Machine-learning estimates, not calculations

The Ge–Se complex (GeZr–SeO) in m-ZrO₂ was studied in ML-HSE (remark: shallow levels aren't counted), where its ε(2+/4+) − E_v equals 0.98 eV.

The Pd–Pt complex (PdSi–PtSi) in c-Si was studied in ML-predicted HSE, where its pairing energy for neutral defects (> 0 is attractive) equals 1.22 eV.

The Al–Cl complex (AlIn–ClP) in zinc-blende InP [F4̄3m] was studied in estimated HSE, where its pairing energy for neutral defects (> 0 is attractive) equals 0.2 eV.

Interstitial Cu (Cuᵢ) diffusion in tetragonal SnO [P4/nmm] (q=+2) was studied in ML-r²SCAN, where its migration barrier equals 0.63 eV.